Estimates, from a fitted model

For each compound: ML-estimated formation enthalpy [eV/atom]; ML-estimated highest zone-center phonon frequency [THz]
TcTlS4 [No. 88], -0.39 14.7
DySb5, -0.42 5.21
Rb4Al9, -0.06 10.4
ZnNa6O4, -1.58 15.1
Ba6Si4Ge, -0.53 9.89
AlTe, -0.52 12.2
Cl4CoNa2, -1.66 9.34
Ni3Zn, -0.17 8.40
Mg2S, -1.06 9.02
Rb2NaYCl6, -2.45 8.59
Mn2La2S7, -1.59 12.0
SrH2O2, -2.01 118
Zr0.96Sc0.04O1.9434, -3.82 21.9
Au4Rb2S7, -0.42 11.9
AlCrNi2, -0.27 8.94
CdCs4Br6, -1.86 4.58
P2Zn15, -0.09 8.93
Cr0.9Fe0.1O2H2, -1.43 89.0
Mo2O32Si3Te4Ti6, -2.42 32.3
CdSi, 0.09 9.67
ZrN0.5488H0.0112, -1.47 16.8
MnAs2, -0.27 8.44
RhFeTi2 [No. 221], -0.56 8.37
B3P, -0.35 29.8